ML-r2SCAN+rVV10 predicts that orthorhombic ScAlN2(010) [wurtzite (10-10)] grown on tetragonal Sr2ZnN2(110) (remark: this method failed a lab check) has a work of interfacial separation of 1.4 J/m².
ML-r2SCAN+rVV10 predicts that cubic ThN(100) grown on monoclinic Ga2O3(100), lattice match 2 (remark: this method failed a lab check) has a work of interfacial separation of 1.6 J/m².
ML-r2SCAN+rVV10 predicts that cubic GaP(110) grown on β-Mg2Si(110) (remark: this method failed a lab check) has a work of interfacial separation of 1.2 J/m².
ML-r2SCAN+rVV10 predicts that Fm-3m BaF2(110) on I41/amd Mo2N(001) (remark: this method failed a lab check) has a work of interfacial separation of 0.8 J/m².
ML-r2SCAN+rVV10 predicts that hexagonal NbN(10-10) grown on 4H SiC(0001)A (remark: this method failed a lab check) has a work of interfacial separation of 3.1 J/m².
ML-r2SCAN+rVV10 gives M'-GdTaO4(001) grown on monoclinic ZrS3(001) (remark: this method failed a lab check) a work of interfacial separation of 0.4 J/m².
ML-r2SCAN+rVV10 gives cubic Ir3Ge7(100) grown on hexagonal Ti(0001) (remark: this method failed a lab check) a work of interfacial separation of 3.9 J/m².
ML-r2SCAN+rVV10 gives marcasite-type NiSb2(101) grown on tetragonal Bi2O2Se(112) (remark: this method failed a lab check) a work of interfacial separation of 0.6 J/m².
ML-r2SCAN+rVV10 gives rhombohedral RbSmO2(0001) grown on cubic OsSi(100) (remark: this method failed a lab check) a work of interfacial separation of 0.5 J/m².
ML-r2SCAN+rVV10 predicts that P-43m Cu3NbSe4(110) on P213 RhSi(111) (remark: this method failed a lab check) has a work of interfacial separation of 1.6 J/m².
ML-r2SCAN+rVV10 gives orthorhombic Ca2Ge(100) grown on trigonal CaMg2Bi2(0001) (remark: this method failed a lab check) a work of interfacial separation of 1.3 J/m².
ML-r2SCAN+rVV10 predicts that B2 YAg(100) grown on α-Al(100) (remark: this method failed a lab check) has a work of interfacial separation of 2.7 J/m².